Estimated by a model fitted to DFT

Formula, Method, Remark, Separation work [J/m^2]
Fm-3m Th(111) on P63/mmc Mg(0001), surrogate r²SCAN+rVV10, -, 1.65
ScGe2(010)/Bi(0001) interface, surrogate r²SCAN+rVV10, -, 0.96
Ti4O5(100)/Cr3Si(100) interface, surrogate r²SCAN+rVV10, -, 3.35
Ta2GaC(0001)/hexagonal CdS(0001)B interface, surrogate r²SCAN+rVV10, this method failed a lab check: work of separation, 3.24
P-6m2 TaN(10-10) on C2/m AlNbO4(110), surrogate r²SCAN+rVV10, this method failed a lab check: work of separation, 0.76
AgScO2(01-12)/MnTe(10-10) interface, surrogate r²SCAN+rVV10, -, 0.7
P63/mmc Tb(10-10) on P6/mmm YGa2(10-11), surrogate r²SCAN+rVV10, -, 2.43
Pm-3m HoRh(100) on P-3m1 ZrSe2(0001), surrogate r²SCAN+rVV10, this method failed a lab check: work of separation, 1.89
VB2(10-11)/InN(11-20) interface, surrogate r²SCAN+rVV10, this method failed a lab check: work of separation, 1.95
Hf5Ge3(0001)/Nb(111) interface, surrogate r²SCAN+rVV10, -, 4.53
ZrGe(110)/CsPbCl3(100) interface, surrogate r²SCAN+rVV10, this method failed a lab check: work of separation, 0.83
SrNb4O6(001)/NbGe2(10-10) interface, surrogate r²SCAN+rVV10, -, 1.62
bcc W(110)/RuSb2(110) interface, surrogate r²SCAN+rVV10, this method failed a lab check: work of separation, 2.82
V6Si5(010)/TiSi(110) interface, surrogate r²SCAN+rVV10, -, 4.59
R-3m CuAlO2(01-12) on Ibam SiSe2(010), surrogate r²SCAN+rVV10, -, 0.41
WS2(0001)/hexagonal GaN(0001)B interface, surrogate r²SCAN+rVV10, -, 0.46